Estimated by a model fitted to DFT

With surrogate r²SCAN+rVV10, we obtain for the Rh(001)/HfSiO₄(100) interface (remark: this method failed a lab check: a work of adhesion's change between two substrates) a work of separation of 1.2 J/m².

With surrogate r²SCAN+rVV10, we obtain for cubic Ni₃Ge(111) on an orthorhombic IrGe(001) substrate a work of separation of 3 J/m².

With surrogate r²SCAN+rVV10, we obtain for cubic SrZrO₃(110) on an orthorhombic BaPdS₂(110) substrate a work of separation of 0.8 J/m².

With surrogate r²SCAN+rVV10, we obtain for hexagonal Sc₅Ge₃(0001) on a trigonal CaMg₂Sb₂(0001) substrate (remark: this method failed a lab check: work of separation) a work of separation of 2.1 J/m².

Calculations on rhombohedral Ba₃Nb₂O₈(0001) on a rhombohedral CaCO₃(0001) substrate with surrogate r²SCAN+rVV10 yield a work of separation of 0.4 J/m².

With surrogate r²SCAN+rVV10, we obtain for Fm-3m LaMg3(110) on Pm-3m TiRe(110) a work of separation of 3 J/m².

Calculations on cubic SrMg(100) on a hexagonal SrP(101̄0) substrate with surrogate r²SCAN+rVV10 (remark: this method failed a lab check: work of separation) yield a work of separation of 1.3 J/m².

With surrogate r²SCAN+rVV10, we obtain for I4/mcm Ni2B(101) on P42/mnm TiO2(110) (remark: this method failed a lab check: work of separation) a work of separation of 1.4 J/m².